Surrogate-model predictions

crystal; functional; remark; work of separation [J/m²]
film of MoSi2 (101) [I4/mmm] on BaBr2 (101) [Pnma]; ML-predicted r2SCAN+rVV10; this method failed a lab check: work of separation; 0.5
film of AlTi4N3 (0001) [P63/mmc] on Ti6Ge5 (010) [Ibam]; ML-predicted r2SCAN+rVV10; -; 4.4
film of Li2O (111) [Fm-3m] on SrCl2 (111) [Fm-3m]; ML-predicted r2SCAN+rVV10; -; 0.2
film of YbPd (110) [Pm-3m] on CaMg2Sb2 (10-11) [P-3m1]; ML-predicted r2SCAN+rVV10; this method failed a lab check: work of separation; 1.1
film of PdCoO2 (01-12) [R-3m] on BaAg2 (011) [Imma]; ML-predicted r2SCAN+rVV10; -; 1.6
film of Ti2AlN (0001) [P63/mmc] on Ni (110) [Fm-3m]; ML-predicted r2SCAN+rVV10; -; 5.7
I-42d CuAlTe2(110) on Cmcm NaAlF4(010); ML-predicted r2SCAN+rVV10; -; 0.2
film of Hf2N2S (0001) [P-3m1] on CaTe (100) [Fm-3m]; ML-predicted r2SCAN+rVV10; -; 0.5
film of Ta (110) [Im-3m] on V3Ge (110) [Pm-3n]; ML-predicted r2SCAN+rVV10; -; 5.3
film of GeO2 (10-11) [P3121] on Sr3GeO (010) [Pnma]; ML-predicted r2SCAN+rVV10; -; 2.8
RuAl(110) on HfSi(111) (FeB structure); ML-predicted r2SCAN+rVV10; this method has passed no lab check, and failed one on pairs that react; 3.7
film of NiO (100) [Fm-3m] on SnO2 (110) [P42/mnm]; ML-predicted r2SCAN+rVV10; -; 1.4